Approximate values from a learned model for real and hypothetical materials.

Calculations on amorphous Ga15Ge13Te51Se21 with ML-r2SCAN+rVV10 (remark: a learned potential made the glass) yield an E-modulus of 22.4 GPa.